- ZnV8 (I4/mmm): ML-revTPSS net moment 0.000 μB/atom